Estimated by a model fitted to DFT

* cubic LaMg (110) with an orthorhombic YSi (010) overlayer: estimated r²SCAN+rVV10 work of separation W_sep 1.47 J/m²
* hexagonal AlB2 (10-11) with a cubic YPd3 (100) overlayer: estimated r²SCAN+rVV10 work of separation W_sep 3.47 J/m²
* fcc Pb (111) with a B2 VTc (110) overlayer: estimated r²SCAN+rVV10 work of separation W_sep 2.47 J/m²
* trigonal Sb2Te (0001) with a bcc K (100) overlayer: estimated r²SCAN+rVV10 work of separation W_sep 0.81 J/m²
* trigonal Ti6O (10-10) with a C15 YRh2 (111) overlayer: estimated r²SCAN+rVV10 work of separation W_sep 4.52 J/m²
* Im-3m W(110) on Pbcn CaNb2O6(010): estimated r²SCAN+rVV10 (remark: this method failed a lab check: work of separation) work of separation W_sep 1.86 J/m²
* cubic YN (100) with a cubic Cs2SnCl6 (100) overlayer: estimated r²SCAN+rVV10 work of separation W_sep 0.18 J/m²
* ZrSi2-type HfGe2 (021) with a rhombohedral PdCoO2 (01-12) overlayer: estimated r²SCAN+rVV10 work of separation W_sep 1.75 J/m²
* cubic HoTl (100) with a hexagonal La (0001) overlayer: estimated r²SCAN+rVV10 work of separation W_sep 2.26 J/m²
* rock-salt NiO (100) with a tetragonal GeO2 (100) overlayer: estimated r²SCAN+rVV10 work of separation W_sep 1.13 J/m²
* Rh (111)/tetragonal zirconia-structured ZrO2 (001) interface: estimated r²SCAN+rVV10 (remark: this method failed a lab check: a work of adhesion's change between two substrates) work of separation W_sep 1.5 J/m²
* Fm-3m VN(100) on P41212 Ti5Si4(001): estimated r²SCAN+rVV10 work of separation W_sep 3 J/m²
* monoclinic La2Si2O7 (001) with an orthorhombic AlO2H (100) overlayer: estimated r²SCAN+rVV10 work of separation W_sep 0.93 J/m²
* Fddd TiGe2(111) on F-43m NdPdBi(110): estimated r²SCAN+rVV10 (remark: this method failed a lab check: work of separation) work of separation W_sep 1.64 J/m²
* P42/n Nb3Si(100) on R-3c Fe2O3(01-12): estimated r²SCAN+rVV10 (remark: this method failed a lab check: work of separation) work of separation W_sep 2.62 J/m²
* cubic RbI (100) with a tetragonal CoPt (100) overlayer: estimated r²SCAN+rVV10 (remark: this method failed a lab check: work of separation) work of separation W_sep 0.65 J/m²